Estimates from a network trained on simulations for real and hypothetical materials

[ML-r²SCAN+rVV10] C24H22N8O8Zn [P-1]: hole effective mass = 11.5 m_e
[ML-r²SCAN+rVV10] C4H7BrINS2 [Cc]: hole effective mass = 6.3 m_e